Rough figures, taken from calculations and perturbed at random

[approximate HSE06] monoclinic HfO2, In substituting for Hf paired with one Ti atom in place of a host Hf atom at nearest-neighbour distance: energy gain upon In_Hf(0) + Ti_Hf(0) → In_Hf–Ti_Hf(0) = 0.45 eV